Rough figures, taken from calculations and perturbed at random

| formula | space group | system | functional | remark | result |
|---|---|---|---|---|---|
| wurtzite BeO | P63mc | beryllium vacancy (VBe) | approximate HSE | - | (0/-) acceptor level above the valence band 1.84 eV |
| N2OSi2 | Cmc21 | carbon atom occupying a nitrogen lattice site complexed with an oxygen vacancy (CN–VO) | approximate HSE | at or just beyond a band edge in HSE06 | (2-/3-) triple acceptor level above the valence band 6.98 eV |
| HfZrO4 | Pc | N on O's site next to Sc on Hf's site, an ordered alloy | approximate HSE | - | (3+/2+) triple donor level above the valence band 1.53 eV |
| HfO2 | Pca21 | silicon atom occupying a hafnium lattice site complexed with a titanium atom occupying a hafnium lattice site (SiHf–TiHf) | approximate HSE | the host may rearrange around Si_Hf–Ti_Hf(+2) | (2+/+) double donor level above the valence band 1.23 eV |
| zinc-blende SeZn | - | aluminum atom occupying a zinc lattice site complexed with an aluminum atom occupying a zinc lattice site (AlZn–AlZn) | approximate HSE | at or just beyond a band edge in HSE06 | (2+/0) transition level above the valence band 1.92 eV |
| α-quartz O2Si | P3221 | carbon atom occupying a silicon lattice site complexed with interstitial sodium (C_Si–Na_i) | approximate HSE | the host may rearrange around C_Si–Na_i(-1); C_Si–Na_i can rearrange into a lower defect | (0/-) acceptor level above the valence band 5.9 eV |
| bixbyite In2O3 | Ia-3 | Ga on In's site next to a vacancy of In | approximate HSE | - | (-/3-) transition level above the valence band 2.41 eV |
| β-Ga2O3 | C2/m | vacancy of Ga next to interstitial H | approximate HSE | v_Ga–H_i can rearrange into a lower defect | (-/2-) double acceptor level above the valence band 2.05 eV |
| wurtzite AlN | P63mc | Sc on Al's site next to Ti on Al's site | approximate HSE | - | (0/-) acceptor level above the valence band 4.75 eV |
| ZrSiO4 | I41/amd | P on Si's site next to a vacancy of O | approximate HSE | - | (0/-) acceptor level above the valence band 5.4 eV |
| cubic O3Y2 | - | nitrogen atom occupying an oxygen lattice site complexed with interstitial hydrogen (N_O–H_i) | approximate HSE | the host may rearrange around N_O–H_i(+5); N_O–H_i(+5) may not be converged | (5+/4+) transition level above the valence band 1.57 eV |
| zinc-blende GaP | F-43m | N on P's site next to a vacancy of Ga | approximate HSE | N_P–v_Ga(+1) can rearrange into a lower defect; the host may rearrange around N_P–v_Ga(+1); N_P–v_Ga can rearrange into a lower defect; at or just beyond a band edge in HSE06 | (+/0) donor level above the valence band -0.18 eV |
| zinc-blende AsGa | F-43m | magnesium atom occupying a gallium lattice site complexed with a silicon atom occupying an arsenic lattice site (MgGa–SiAs) | approximate HSE | - | (-/2-) double acceptor level above the valence band 0.81 eV |
| wurtzite GaN | P63mc | arsenic atom occupying a nitrogen lattice site complexed with a cadmium atom occupying a gallium lattice site (AsN–CdGa) | approximate HSE | As_N–Cd_Ga(+3) can rearrange into a lower defect; As_N–Cd_Ga can rearrange into a lower defect | (3+/+) transition level above the valence band 0.35 eV |
| monoclinic O2Zr | P21/c | gallium atom occupying a zirconium lattice site complexed with an oxygen vacancy (GaZr–VO) | approximate HSE | - | (2-/3-) triple acceptor level above the valence band 5.58 eV |
| hexagonal La2O3 | - | hafnium atom occupying a lanthanum lattice site complexed with a lanthanum vacancy (HfLa–VLa) | approximate HSE | - | (0/2-) transition level above the valence band 1.3 eV |